# Properties predicted by machine learning for real and hypothetical materials (not calculations)

ordered BaSe0.25S0.75 [C2/m, monoclinic] | ML-GW (G0W0@HSE06) | estimated band gap Eg 3.99 eV
FrY(SeO4)2 [C2/m, monoclinic] | ML-HSE06 | estimated band gap Eg 5.97 eV
Mg2TlCo4AgAu4 [R-3m, rhombohedral] | ML-GW (G0W0@HSE06) | estimated band gap Eg 0.15 eV
CuCd(SO3)2 [P2_1/c, monoclinic] | ML-HSE06 | estimated band gap Eg 3.47 eV